Learned estimates of DFT results for known or invented materials:

film of V3B2(100) on CuCrO2(1-102) / ML-r²SCAN+rVV10 with HSE06 band edges (remark: this method failed a lab check) / n-type Schottky barrier 1.51 eV
film of ThSe(100) on BaZnF4(110) / ML-r²SCAN+rVV10 with HSE06 band edges (remark: this method failed a lab check) / n-type Schottky barrier 0.87 eV
film of ErMg(111) on cubic ZnS(100), coincidence cell 2 / ML-r²SCAN+rVV10 with HSE06 band edges (remark: this method failed a lab check; 4f levels left out) / n-type Schottky barrier 1.26 eV
film of Ti5Te4(110) on Sm2O2S(0001) / ML-r²SCAN+rVV10 with HSE06 band edges (remark: this method failed a lab check; 4f levels left out) / n-type Schottky barrier 0.81 eV
film of tetragonal YSi2(103) on BaAu2P4(011) / ML-r²SCAN+rVV10 with HSE06 band edges (remark: this method failed a lab check) / n-type Schottky barrier 0.41 eV
P63/mmc NbSe2(0001) on F-43m BAs(110) / ML-r²SCAN+rVV10 with HSE06 band edges (remark: this method failed a lab check) / n-type Schottky barrier 1.27 eV
P4/mmm CuAu(101) on 4H SiC(11-20) / ML-r²SCAN+rVV10 with HSE06 band edges (remark: this method failed a lab check) / n-type Schottky barrier 1.77 eV
R-3m PtCoO2(0001) on I4/mmm Ba2HfO4(001) / ML-r²SCAN+rVV10 with HSE06 band edges (remark: this method failed a lab check) / n-type Schottky barrier 1.63 eV
P6/mmm TaB2(0001) on R-3m Ba3P2O8(0001) / ML-r²SCAN+rVV10 with HSE06 band edges (remark: this method failed a lab check) / n-type Schottky barrier 5.58 eV
film of WSi2(001) on SrPo(100) / ML-r²SCAN+rVV10 with HSE06 band edges (remark: this method failed a lab check) / n-type Schottky barrier 0.92 eV
P63/mmc Ti(10-11) on F-43m ZnTe(110) / ML-r²SCAN+rVV10 with HSE06 band edges (remark: this method failed a lab check) / n-type Schottky barrier 0.71 eV
film of Pt(100) on Cu2CdSnS4(001) / ML-r²SCAN+rVV10 with HSE06 band edges (remark: this method failed a lab check) / n-type Schottky barrier 0.27 eV
film of Cr2AlC(0001) on Ag2BaS2(0001) / ML-r²SCAN+rVV10 with HSE06 band edges (remark: this method failed a lab check) / n-type Schottky barrier 0.06 eV
film of Ac(110) on CuInTe2(110) / ML-r²SCAN+rVV10 with HSE06 band edges (remark: this method failed a lab check) / n-type Schottky barrier 0.17 eV
film of Cu(110) on SrCaGe(001) / ML-r²SCAN+rVV10 with HSE06 band edges (remark: this method failed a lab check) / n-type Schottky barrier 0.52 eV
film of ThN(110) on CuScO2(11-20) / ML-r²SCAN+rVV10 with HSE06 band edges (remark: this method failed a lab check) / n-type Schottky barrier 1.15 eV